amorphous Si0.055C0.89N0.055:H (9 at.% H, mass density 2.760 g cm⁻³) by ML-r2SCAN+rVV10 (remark: a learned potential made the glass) → formation energy per atom (E_form) 0.45 eV/atom
Sc2W3O12 [Pbcn], Zr on Sc's site by ML-hybrid DFT (HSE06) (remark: further charges may be stable) → E(0/+) - E_VBM 4.95 eV
Sr6TiRu3TaO18 [R3] by ML-DFT (r2SCAN) → bulk modulus B 155 GPa
PbSnO3/Ba0.5Ca0.5TiO3 heterojunction (substrate: SrZrO3(001)) by an ML model of a dielectric-dependent hybrid + spin-orbit coupling (remark: this method failed a lab check) → conduction band step from PbSnO3 to Ba0.5Ca0.5TiO3 -0.12 eV
amorphous Ge56Te35Se9 by ML-r2SCAN+rVV10 (remark: a learned potential made the glass) → density (d) 5.37 g/cm^3
Na(110)/corundum-type Al2O3(0001) interface by ML-r2SCAN+rVV10 (remark: this method failed a lab check) → work of separation 1.14 J m-2
amorphous Hf47Al36La17 oxide by ML-r2SCAN+rVV10 (remark: a learned potential made the glass) → formation energy per atom (E_form) -3.58 eV/atom
Rb2HgZnF6 [Fm-3m] by ML-r2SCANh (remark: without LO-TO splitting) → maximum zone-center phonon frequency (no LO-TO splitting) 485 cm⁻¹
Sc2Fe2Ge2N [P-3m1], (11-20) surface by ML-DFT (r2SCAN) → WF 3.83 eV
U3Ni3Sb4 [P21] by ML-r2SCAN+rVV10 → bulk modulus B 98 GPa
cobalt-hafnium-zirconium-iron glass (70 at.% Co, 12 at.% Hf, 11 at.% Zr and 7 at.% Fe) by ML-DFT (r2SCAN) (remark: a learned potential made the glass) → formation energy per atom (E_form) -0.06 eV/atom
CaZnAsI [R-3m] by ML-r2SCAN+rVV10 → hole effective mass 0.75 m0
Ni3Sc2(10-11) slab [R32] by an ML model of the study of adsorption in HSE06 (starting from r2SCAN's structures) → hybrid-DFT (HSE06) adsorption energy for *H -0.93 eV
amorphous W53Fe37Zn10 by ML-DFT (r2SCAN) (remark: a learned potential made the glass) → density (d) 14.69 g/cm^3
AgInMnSe3 [P21/m] by ML-DFT (r2SCAN) → hole effective mass 0.84 m0
Sc17DyB36(10-11) slab [R-3m] by ML-DFT (r2SCAN) → surface energy per unit area 2.80 J m-2